Estimates from a network trained on simulations for known or invented materials.

Q: What does ML-r2SCAN give for Ta5Ti2Al5Ir4 (Pnnm)?
A: The elastic constant (C13) is 141 GPa.

Q: What does ML-r2SCAN give for ZrRhCu₂ (No. 119)?
A: The reflectance (dip in reflectance) is 50.4 %.

Task: estimate the ML-r²SCAN+rVV10 result for Mn3V11Cu6Pd10Se6S20 (R3m).
Answer: lead of parallel spins over the best other order -13 meV per magnetic atom

Q: What does ML-r2SCAN give for NaSr2Co8Be6Si2 (P4/mmm)?
A: The daylight through a 10 nm film is 34.0 %.

Task: estimate the ML-r2SCAN result for Sn4O7 (P42/m).
Answer: cohesive energy 4.68 eV/atom

Q: What does ML-r²SCAN+rVV10 and PBEsol+U give for MgSb2Se4 (C2/m)?
A: The strongest infrared line is 146 cm-1.

Task: estimate the ML-r²SCAN+rVV10 result for LaY₁₂ScSi₄Te₆ (No. 12).
Answer: reflectance (550 nm) 36.5 %

Q: What does ML-HSE06 give for IrPSe (P21/c)?
A: The predicted least direct gap with spin-orbit coupling is 2.09 eV.

Q: What does ML-r²SCAN+rVV10 shifted to the HSE06 gap give for Cs₃TlHf₂S₆ (No. 12)?
A: The refractive index at long wavelengths is 2.43.

Task: estimate the ML-r2SCAN result for Ca3Pd8In (R3m).
Answer: reflectance (650 nm) 61.8 %

Task: estimate the ML-HSE06 result for PbO (No. 57).
Answer: refractive index 2.44

Task: estimate the ML-r2SCAN result for KPbIO₆ (No. 182).
Answer: r2SCAN gap without the coupling 2.01 eV